Estimates, from a fitted model

# ML-estimated elastic modulus [gigapascals]; ML-estimated bulk modulus B [GPa]; ML-estimated average volume per atom [Å³]
BaZnSi<sub>0.25</sub>Ge<sub>0.75</sub>: 73, 45, 27.6
Ge6H11SeSi0.5Sn0.5: 24.7, 16, 15.79
VNbHf: 91, 130, 18.29
Pr<sub>0.6</sub>Gd<sub>0.4</sub>: 43.2, 32, 33.9
PdV: 237, 190, 14.08
Sc0.8Yb1.2Si2O7: 198, 160, 12.14
P6<sub>3</sub>/mmc Ta<sub>0.05</sub>Fe<sub>0.95</sub>: 218, 170, 12.10
NdNiGe: 100, 100, 19.64
Nb<sub>0.8</sub>Zr<sub>0.2</sub>C<sub>0.964</sub>: 471, 280, 11.39
CuInS<sub>1.45</sub>Se<sub>0.55</sub>: 66, 64, 22.0
Mn<sub>4</sub>Ti<sub>7</sub>ZrC<sub>6</sub>O<sub>8</sub>: 228, 180, 10.75
Pr<sub>0.8</sub>La<sub>1.2</sub>Mn<sub>17</sub>C<sub>1.77</sub>: 158, 110, 14.03
V2SnAs: 133, 120, 16.63
NiAgSb<sub>2</sub>: 91, 80, 19.91
Cr<sub>2</sub>NbSbO<sub>8</sub>: 275, 190, 10.77
Mn2N5: 74, 52, 12.85
Ta1.4Ti6.6O0.02: 112, 110, 17.58
R-3m V<sub>6</sub>Ta<sub>7</sub>: 144, 180, 16.15
NbCo6Ir: 279, 220, 12.17
Mn2Te: 55, 44, 18.93
NiAl<sub>2</sub>: 145, 120, 14.57
PbAu: 52, 65, 23.8
MnCo2: 186, 150, 12.06
Ti<sub>0.1</sub>V<sub>0.9</sub>C: 459, 270, 9.40
Fe<sub>1.44</sub>Rh<sub>0.56</sub>P: 221, 180, 11.82
Nb<sub>3</sub>Mn<sub>6</sub>Br<sub>2</sub>O<sub>12</sub>: 100, 100, 14.05
Re<sub>3</sub>Si<sub>5.9</sub>Ga<sub>1.1</sub>: 356, 210, 13.46
NdAl3C3: 271, 160, 12.89
Cu<sub>8</sub>Mn: 136, 130, 12.23
Pnma EuSm<sub>2</sub>O<sub>4</sub>: 144, 110, 15.56
ScAlCu2: 134, 110, 14.83
ScNi2Si2: 171, 150, 13.85